Al0.3125Ga0.6875As0.25P0.75/aluminum antimonide heterojunction (substrate: InP(110)) by ML-HSE06 + spin-orbit coupling (remark: this method failed a lab check) -> conduction band discontinuity ΔE_c (positive if higher in AlSb) 0.34 eV
orthorhombic Yb6Te2SeO6 [Pbcn] by ML-r²SCAN (remark: without LO-TO splitting) -> maximum zone-center phonon frequency (no LO-TO splitting) 563 cm^-1
Fd-3m La2Zr2O7(110) on I4/mmm Ba2ZrO4(110), fit 2 by ML-r²SCAN+rVV10 with HSE06 band edges -> valence band discontinuity ΔE_v (positive if higher in La2Zr2O7) -0.41 eV
monoclinic calcium lanthanum hydride Ca3LaH9 [Cm] by ML-r²SCAN -> r2SCAN electronic dielectric constant 4.68